Estimated by a model fitted to DFT

- HfO2 [Pca21], C occupying one O site and substitutional Nb on the Hf site on neighbouring sites: surrogate HSE06 binding energy associated with C_O(-2) + Nb_Hf(0) → C_O–Nb_Hf(-2) 0.63 eV
- wurtzite GaN [P63mc], Nb_Ga-O_N complex: ML-estimated HSE06 binding energy for Nb_Ga(+2) + O_N(+1) → Nb_Ga–O_N(+3) -1.28 eV
- 4H-SiC, As at a site normally held by Si and interstitial Cu on neighbouring sites: ML-estimated HSE06 binding energy (positive if they attract) (Fermi level at the valence band's top) -0.44 eV
- alpha-quartz SiO2, Ga_Si-Te_O pair: estimated HSE06 binding energy for Ga_Si(0) + Te_O(+1) → Ga_Si–Te_O(+1) 3.57 eV